Within ML-r2SCAN+rVV10, glassy (ZnO)0.69(MgO)0.27(SiO2)0.04 (remark: a learned potential made the glass) is found to have a Young's modulus of 95 GPa.